- ZnInGaSSe3 (P1), at 300 K: ML-r2SCAN+rVV10 lattice thermal diffusivity 4.4 mm²/s
- Sc12GaS9N7 (P-62m), at 300 K: ML-r²SCAN lattice thermal diffusivity 2.39 mm²/s
- GdP5 (P2_1/m), for T = 300 K: ML-r²SCAN lattice thermal diffusivity 4.2 mm²/s
- ZnBeTl4O8 (F-43m), for T = 300 K: ML-r2SCAN+U lattice thermal diffusivity 1.44 mm²/s